Zr (0001)/1L SnS₂ junction by ML-r2SCAN+rVV10 with HSE06 band edges (remark: this method failed a lab check) → electron injection barrier 1.10 eV
amorphous Se₀.₄₆Te₀.₂₈Bi₀.₂₆ by ML-r2SCAN+rVV10 (remark: a learned potential made the glass) → Young's modulus of elasticity 20.9 GPa